# ML estimates for real and hypothetical materials (not calculations)

Crystal & Theory & Interface energy E_int [J/m^2] \\
\hline
PdGe on α-Ga2O3(0001) & ML-r2SCAN meta-GGA & 1.5 \\
NbC on Ge(111) & ML-r2SCAN meta-GGA & 0.8 \\
PtGe2 on 4H-SiC(0001) & ML-r2SCAN meta-GGA & 1.3 \\
Hf on ZnS(001) & ML-r2SCAN meta-GGA & -0.8 \\